At the ML-r²SCAN with spin–orbit coupling level, La4SbO4I in C2/m shows a conduction spin splitting of 0.0 meV.

At the ML-r²SCAN+rVV10 level, AsSBr in P2_1/c shows a cohesive energy of 2.88 eV/atom.

According to ML-r²SCAN+rVV10 and r²SCAN, Ga4SnSb2Se in I-42m has a largest thickness coupling k2 of 0.84 %.

At the ML-r²SCAN shifted to the HSE06 gap level, Ag3Ga(AsO4)2 in C2/m shows a birefringence at long wavelengths of 0.034.